Surrogate-model predictions

| Compound | Theory | Remark | Result |
|---|---|---|---|
| P63/mmc Ti3AlC2(0001) on P312 SrGeTeO6(0001) | ML-estimated r2SCAN+rVV10 | this method failed a lab check: work of separation | work per unit area to separate the interface into two free surfaces 0.49 J m-2 |
| P-6m2 WN(10-10) on R-3m HgIn(11-20) | ML-estimated r2SCAN+rVV10 | - | work per unit area to separate the interface into two free surfaces 0.93 J m-2 |
| hexagonal LaZn₅(101̄0) grown on trigonal Sc₂C(011̄1) | ML-estimated r2SCAN+rVV10 | - | work per unit area to separate the interface into two free surfaces 2.51 J m-2 |
| cubic TbHg(100) grown on cubic BeSe(100) | ML-estimated r2SCAN+rVV10 | this method failed a lab check: work of separation | work per unit area to separate the interface into two free surfaces 2.33 J m-2 |
| cubic TbHg(100) grown on cubic TbNiSb(110) | ML-estimated r2SCAN+rVV10 | this method failed a lab check: work of separation | work per unit area to separate the interface into two free surfaces 2.08 J m-2 |
| trigonal Ti₂O(101̄0) grown on CsCl-type TbZn(110) | ML-estimated r2SCAN+rVV10 | - | work per unit area to separate the interface into two free surfaces 3.18 J m-2 |
| orthorhombic K₂Se₃(110) grown on hexagonal ZnS(101̄0) [4H polytype] | ML-estimated r2SCAN+rVV10 | - | work per unit area to separate the interface into two free surfaces 0.41 J m-2 |
| rhombohedral Sb(0001) grown on cubic TiRu(100) | ML-estimated r2SCAN+rVV10 | - | work per unit area to separate the interface into two free surfaces 2.65 J m-2 |
| monoclinic CoGe(001) grown on orthorhombic FeSe₂(101) | ML-estimated r2SCAN+rVV10 | this method failed a lab check: work of separation | work per unit area to separate the interface into two free surfaces 2 J m-2 |
| P63/m Nb3S4(10-10) on Fddd Sc2Se3(001) | ML-estimated r2SCAN+rVV10 | this method failed a lab check: work of separation | work per unit area to separate the interface into two free surfaces 1.11 J m-2 |
| hexagonal Nb₂AlC(0001) grown on cubic Si(111) | ML-estimated r2SCAN+rVV10 | this method failed a lab check: work of separation | work per unit area to separate the interface into two free surfaces 3.78 J m-2 |
| Ti(0001) on Ni2Si(101) (Co2Si structure) | ML-estimated r2SCAN+rVV10 | this method has passed no lab check, and failed one on pairs that react | reversible work per unit area to separate the interface into two free surfaces 4.69 J m-2 |
| I4/mcm SrS2(001) on R-3m CuCrO2(1-102) | ML-estimated r2SCAN+rVV10 | - | work per unit area to separate the interface into two free surfaces 1.19 J m-2 |
| cubic TiRu(111) grown on C15 YNi₂(111) | ML-estimated r2SCAN+rVV10 | - | work per unit area to separate the interface into two free surfaces 3.83 J m-2 |
| hexagonal Sr(101̄0) grown on monazite NdPO₄(001) | ML-estimated r2SCAN+rVV10 | this method failed a lab check: work of separation | work per unit area to separate the interface into two free surfaces 1.25 J m-2 |
| tetragonal AgAlSe₂(101) grown on 2H-AgAlO₂(101̄0) | ML-estimated r2SCAN+rVV10 | - | work per unit area to separate the interface into two free surfaces 1.02 J m-2 |
| rock-salt NdTe(100) grown on tetragonal BaWO₄(001) | ML-estimated r2SCAN+rVV10 | this method failed a lab check: work of separation | work per unit area to separate the interface into two free surfaces 0.57 J m-2 |
| tetragonal KAgO(110) grown on monoclinic HgCdO₂(111̄) | ML-estimated r2SCAN+rVV10 | - | work per unit area to separate the interface into two free surfaces 0.61 J m-2 |
| cubic TaN(100) grown on bcc Cr(100) | ML-estimated r2SCAN+rVV10 | - | work per unit area to separate the interface into two free surfaces 2.26 J m-2 |
| trigonal Ti₆O(0001) grown on hexagonal Zr(0001) | ML-estimated r2SCAN+rVV10 | - | work per unit area to separate the interface into two free surfaces 4.02 J m-2 |
| monoclinic TaTe₂(201̄) grown on body-centered tetragonal In(101) | ML-estimated r2SCAN+rVV10 | - | work per unit area to separate the interface into two free surfaces 0.59 J m-2 |
| hexagonal InN(112̄0) grown on tetragonal BaZrN₂(001) | ML-estimated r2SCAN+rVV10 | - | work per unit area to separate the interface into two free surfaces 1.91 J m-2 |
| rhombohedral MgB₉N(101̄1) grown on TiO₂(101) (I4₁/amd) | ML-estimated r2SCAN+rVV10 | - | work per unit area to separate the interface into two free surfaces 2.32 J m-2 |
| I4/mmm TaNi2(001) on R-3m Sb(0001) | ML-estimated r2SCAN+rVV10 | - | work per unit area to separate the interface into two free surfaces 1.91 J m-2 |
| P-3m1 HfTe2(0001) on P63/mmc Ti(10-11) | ML-estimated r2SCAN+rVV10 | - | work per unit area to separate the interface into two free surfaces 1.7 J m-2 |
| cubic Rb₂SnCl₆(111) grown on cubic Li₂Te(111) | ML-estimated r2SCAN+rVV10 | - | work per unit area to separate the interface into two free surfaces 0.27 J m-2 |
| tetragonal ZrS(001) grown on orthorhombic Sb₂S₃(101) | ML-estimated r2SCAN+rVV10 | this method failed a lab check: work of separation | work per unit area to separate the interface into two free surfaces 0.55 J m-2 |
| Fm-3m Au(110) on Pnma SrZnO2(001) | ML-estimated r2SCAN+rVV10 | this method failed a lab check: work of separation | work per unit area to separate the interface into two free surfaces 1.2 J m-2 |
| Ta-terminated tungsten carbide-type TaN(101̄1)/Sb(0001) interface | ML-estimated r2SCAN+rVV10 | this method has passed no lab check, and failed one on pairs that react | reversible work per unit area to separate the interface into two free surfaces 2.56 J m-2 |
| P3m1 CuScS2(11-20) on I4/mcm RbN3(001) | ML-estimated r2SCAN+rVV10 | - | work per unit area to separate the interface into two free surfaces 0.82 J m-2 |
| rhombohedral PdCoO₂(0001) grown on rock-salt LiF(100) | ML-estimated r2SCAN+rVV10 | this method failed a lab check: work of separation | work per unit area to separate the interface into two free surfaces 0.85 J m-2 |
| tetragonal TiGa₃(001) grown on D03 LaMg₃(111) | ML-estimated r2SCAN+rVV10 | - | work per unit area to separate the interface into two free surfaces 2.14 J m-2 |